Machine-learning estimates, not calculations

sinoite (disilicon dinitride oxide), Zn_Si–Cᵢ complex
functional: estimated HSE06
pairing energy (p-type limit, E_F = E_v, energy released on pairing): 1.76 eV

aluminum nitride, P_N–Sn_Al complex
functional: ML-estimated HSE06
remark: shallow levels aren't counted
ε(2+/1+) − E_v: 0.24 eV

rhombohedral lanthanum aluminate, iron interstitial migration, +3 charge state
functional: ML-predicted r²SCAN
migration barrier: 1.6 eV

4H-silicon carbide (P6₃mc), Sn_C–Fᵢ complex
functional: estimated HSE06
pairing energy (neutral defects, energy released on pairing): 1.88 eV

monoclinic hafnium oxide (P2₁/c), Te_O–V_Hf complex
functional: ML-predicted HSE06
pairing energy (Te_O⁰ + V_Hf⁰ → (Te_O–V_Hf)⁰, energy released on pairing): 6.75 eV

bixbyite In2O3 (Ia-3), Nb on In's site next to interstitial Mn
functional: ML-predicted HSE06
pairing energy (Fermi level at the host's own trapped hole's level, energy released on pairing): -2.3 eV

monoclinic gallium oxide, Li_Ga–Niᵢ complex
functional: ML-estimated HSE06
remark: shallow levels aren't counted
ε(1+/0) − E_v: 0.94 eV

bulk 2H-tungsten disulfide, gallium interstitial migration, +1 charge state
functional: ML-estimated HSE06
migration barrier: 1.22 eV